Machine-learning estimates, not calculations

cubic KBr(100) with a cubic YPt3(100) overlayer was studied in surrogate r²SCAN+rVV10 (remark: this method failed a lab check: work of separation), where its work of interfacial separation equals 0.58 J m⁻².
rhombohedral GaF3(10-14) with a delafossite PtCoO2(0001) overlayer was studied in surrogate r²SCAN+rVV10 (remark: this method failed a lab check: work of separation), where its work of interfacial separation equals 2.26 J m⁻².
Within surrogate r²SCAN+rVV10, orthorhombic ScGe2(010) with a hexagonal NdGa2(10-11) overlayer is found to have a work of interfacial separation of 2.31 J m⁻².
a Sn(100) coating on Sn-terminated CaSnO3(010) was studied in surrogate r²SCAN+rVV10 (remark: this method failed a lab check: a work of adhesion's change between two substrates), where its work of separation (WoS) equals 1.15 J m⁻².
Within surrogate r²SCAN+rVV10, monoclinic HfSe3(001) with a tetragonal BaSrTi2O6(110) [perovskite (100)] overlayer is found to have a work of interfacial separation of 0.55 J m⁻².
cubic BaSnO3(110) with a hexagonal Ni3N(11-21) overlayer was studied in surrogate r²SCAN+rVV10 (remark: this method failed a lab check: work of separation), where its work of interfacial separation equals 1.8 J m⁻².
hexagonal NbAu2(11-20) with a hexagonal Hf(0001) overlayer was studied in surrogate r²SCAN+rVV10, where its work of interfacial separation equals 4.41 J m⁻².
P-3m1 CaZn2P2(0001) on Fm-3m HfO2(111) was studied in surrogate r²SCAN+rVV10, where its work of interfacial separation equals 0.53 J m⁻².
Within surrogate r²SCAN+rVV10, cubic BaNbO3(100) with an orthorhombic CrB(010) overlayer is found to have a work of interfacial separation of 5.26 J m⁻².
Within surrogate r²SCAN+rVV10, monoclinic Ga2O3(100) with a bct Pa(110) overlayer (remark: this method failed a lab check: work of separation) is found to have a work of interfacial separation of 2.59 J m⁻².
Within surrogate r²SCAN+rVV10, rhombohedral RbLaSe2(11-20) with an orthorhombic HfSi2(010) overlayer (remark: this method failed a lab check: work of separation) is found to have a work of interfacial separation of 1.06 J m⁻².
Within surrogate r²SCAN+rVV10, hexagonal MnBi(10-10) with a cubic NbN(100) overlayer is found to have a work of interfacial separation of 0.83 J m⁻².
Within surrogate r²SCAN+rVV10, α-BaCu2S2(100) with a FeB-type ZrGe(001) overlayer (remark: this method failed a lab check: work of separation) is found to have a work of interfacial separation of 2.04 J m⁻².
Within surrogate r²SCAN+rVV10, tetragonal Mn2Au(001) with an orthorhombic ScGe2(010) overlayer is found to have a work of interfacial separation of 2.9 J m⁻².
orthorhombic Rh2S3(001) with a hexagonal SrAs(10-10) overlayer was studied in surrogate r²SCAN+rVV10, where its work of interfacial separation equals 2.3 J m⁻².
Within surrogate r²SCAN+rVV10, cubic Ge(111) with a trigonal ZrS2(0001) overlayer is found to have a work of interfacial separation of 0.62 J m⁻².
Within surrogate r²SCAN+rVV10, trigonal La2O3(01-11) with a fcc Pd(111) overlayer (remark: this method failed a lab check: work of separation) is found to have a work of interfacial separation of 1.36 J m⁻².
Within surrogate r²SCAN+rVV10, a Pd(001) coating on TeO2(101) (remark: this method failed a lab check: a work of adhesion's change between two substrates) is found to have a work of separation (WoS) of 1.11 J m⁻².
cubic InSb(111)A with a rhombohedral Bi(0001) overlayer was studied in surrogate r²SCAN+rVV10 (remark: this method failed a lab check: work of separation), where its work of interfacial separation equals 0.54 J m⁻².
Within surrogate r²SCAN+rVV10, monoclinic LaTaO4(001) with a NiAs-type RhTe(10-10) overlayer (remark: this method failed a lab check: work of separation) is found to have a work of interfacial separation of 0.42 J m⁻².
chalcopyrite-type CuPN2(100) with a hexagonal Be(0001) overlayer was studied in surrogate r²SCAN+rVV10 (remark: this method failed a lab check: work of separation), where its work of interfacial separation equals 2.5 J m⁻².
Within surrogate r²SCAN+rVV10, hexagonal Nb3S4(10-10) with a monoclinic TiO(20-1) overlayer is found to have a work of interfacial separation of 1.5 J m⁻².
α-GaGeTe(0001) with an orthorhombic Y3Ge4(001) overlayer was studied in surrogate r²SCAN+rVV10 (remark: this method failed a lab check: work of separation), where its work of interfacial separation equals 0.62 J m⁻².
Within surrogate r²SCAN+rVV10, a Ti(0001) coating on N-terminated Ta2N(11−21) (remark: this method has passed no lab check, and failed one on pairs that react) is found to have a work of separation (WoS) of 4.47 J m⁻².
Within surrogate r²SCAN+rVV10, cubic Fe(110) with a tetragonal MoSi2(101) overlayer is found to have a work of interfacial separation of 4.18 J m⁻².
Within surrogate r²SCAN+rVV10, Pm-3m YB6(111) on R-3m Sr3V2O8(0001) (remark: this method failed a lab check: work of separation) is found to have a work of interfacial separation of 1.01 J m⁻².
P4/mmm CuAu(001) on R-3m RbHoO2(0001) was studied in surrogate r²SCAN+rVV10 (remark: this method failed a lab check: work of separation), where its work of interfacial separation equals 0.5 J m⁻².
corundum-type Mg4Nb2O9(0001) with a cubic TiRu(111) overlayer was studied in surrogate r²SCAN+rVV10 (remark: this method failed a lab check: work of separation), where its work of interfacial separation equals 1.66 J m⁻².
Within surrogate r²SCAN+rVV10, bcc Nb(110) with a B2 HoMg(100) overlayer is found to have a work of interfacial separation of 2.84 J m⁻².
TiAl(101) on PtSi(210) (MnP structure) was studied in surrogate r²SCAN+rVV10 (remark: this method has passed no lab check, and failed one on pairs that react), where its work of separation (WoS) equals 3.1 J m⁻².
a Ce(001) coating on MoSi2(001) was studied in surrogate r²SCAN+rVV10 (remark: this method has passed no lab check, and failed one on pairs that react), where its work of separation (WoS) equals 3.4 J m⁻².
tetragonal Sr4As2O(001) with a cubic SrTe(100) overlayer was studied in surrogate r²SCAN+rVV10, where its work of interfacial separation equals 0.95 J m⁻².